Task: estimate the ML-r2SCAN+U and HSE06 result for triclinic In2Ni2Sn3S6O24 (P-1).
Answer: high-frequency dielectric constant 3.24

Task: estimate the ML-DFT (r2SCAN) result for Na10Mg3Sb9 (I-4m2).
Answer: Drude plasma frequency 1.97 eV

Task: estimate the ML-r2SCAN+rVV10 result for a-Hf0.54Si0.24Zn0.22O1.78 (remark: a learned potential made the glass).
Answer: E 116 GPa

Task: estimate the ML-hybrid DFT (HSE06) result for monoclinic Ca4PSe2Br (P2/m).
Answer: predicted bandgap energy 2.22 eV